# Approximate values from a learned model for possibly hypothetical materials

* Mo2N on InAlAs2(001): ML-r2SCAN with HSE06 band edges (remark: this method failed a lab check) electron barrier 0.6 eV